Crystal	Space group	Case	Method	Remark	Result
amorphous (Ga2O3)0.86(Ta2O5)0.14	-	-	ML-r2SCAN	a learned potential made the glass	formation energy per atom -2.38 eV per atom
monoclinic ordered MnSe0.5Te0.5	#10	-	ML-r2SCAN+rVV10	-	formation energy per atom -0.69 eV per atom
Ni5As8Pd2Pt5	P3m1	-	ML-r2SCAN+rVV10	-	formation energy per atom -0.31 eV per atom
cubic Au15Al2Mn2Li	#225	-	ML-r2SCAN	-	predicted bandgap energy 0.00 eV
orthorhombic Be4Co5Si2	#20	-	ML-r2SCAN	-	electrical resistivity at 300 K 17.2 micro-ohm cm
monoclinic ordered Ga1.125Al0.875O3	#6	-	ML-r2SCAN	-	shear modulus of elasticity 89 GPa
Rh(111) on a TeO2(101) (paratellurite structure) substrate	-	-	ML-r2SCAN+rVV10 with HSE06 band edges	-	electron barrier height 1.91 eV
F-43m AlP(110) on Fm-3m RbI(100)	-	-	ML-r2SCAN+rVV10 with HSE06 band edges	-	ΔEv (AlP relative to RbI) 0.81 eV
orthorhombic Ag5MgLa6	#65	-	ML-r2SCAN	-	free-carrier plasma frequency 3.33 eV
orthorhombic ZnMg2Al2	#71	-	ML-r2SCAN	-	predicted bandgap energy 0.00 eV
AlGaAs2(001) [zincblende (100)]/ZnGa2S4(100) interface, fit 2	-	-	ML-r2SCAN+rVV10	this method failed a lab check	interfacial work of separation 0.48 J/m²
rhombohedral Y4Ca3O9	#155	-	ML-r2SCAN+rVV10	-	predicted bandgap energy 4.21 eV
orthorhombic AlSr3P3	#64	-	ML-HSE06	-	ε_inf 6.82
hexagonal Sc3Zr3HfYS12	#188	-	ML-HSE06	-	predicted bandgap energy 0.00 eV
Ga-1212 (GaCu2PrSr2O7)	-	(100) slab	ML-r2SCAN	4f levels left out	ionization potential (IP) 4.88 eV
Rb2Mg3Te2Se3	P2	-	ML-HSE06	-	predicted bandgap energy 1.83 eV
tetragonal Sn2CdBeAs4	#82	K substituting for Cd, in the growth regime where the defect forms most readily	ML-r2SCAN+rVV10 with HSE06 band edges	further charges may be stable	defect formation energy E^f for a mid-gap Fermi level 2.64 eV
Y3Cu/a-ZrO2	-	-	ML-r2SCAN	a learned potential made the glass; this method failed a lab check	Φm,eff 3.58 eV
rhombohedral Li3GeS2	#166	-	ML-r2SCAN	-	formation energy per atom -1.12 eV per atom
cubic ZnFe2V(211)	#225	-	ML-r2SCAN	-	ΔE_CO* (r2SCAN) -2.32 eV
orthorhombic FeTaSi2(121)	#71	-	ML-r2SCAN	-	ΔE_H2O* (r2SCAN) -0.94 eV
amorphous Pt59Bi33Ti8 oxide	-	-	ML-r2SCAN	a learned potential made the glass	low-frequency dielectric constant 19.8
cubic Ti3Al2Mg3O12	#230	Li substituting for Mg	ML-HSE06	further charges may be stable	E(0/1-) - E_VBM 0.72 eV
monoclinic GeAs2S5	#12	-	ML-r2SCAN+rVV10	-	valence-band hole effective mass 1.07 m_e
BiPtTe	P-3m1	neutral Pt vacancy, Pt-rich	ML-r2SCAN	-	formation energy 1.33 eV
monoclinic Rh7In8V7NbO45	#6	-	ML-r2SCAN+rVV10	-	shear modulus of elasticity 53 GPa
amorphous Sc0.51Si0.49O1.082N0.442	-	-	ML-r2SCAN	a learned potential made the glass	formation energy per atom -2.70 eV per atom
rhombohedral Ag16Mn3MgGe8S28	#146	one sulfur and one germanium atom with their lattice sites swapped, charge: 0	ML-r2SCAN+rVV10	-	site-exchange energy for two neighboring atoms 3.90 eV
AsPS4	P-42c	F on S's site	ML-r2SCAN+rVV10 with HSE06 band edges	further charges may be stable	E(0/1-) - E_VBM 1.77 eV
Ag2GaBO4	I-4	-	ML-r2SCAN	-	static k value 11.4
AlN(0001)/Ta2Co interface	-	-	ML-r2SCAN with HSE06 band edges	this method failed a lab check	electron barrier height 2.72 eV
tetragonal LaNi2B2C (lanthanum nickel borocarbide)	#139	-	ML-r2SCAN	-	incompressibility 174 GPa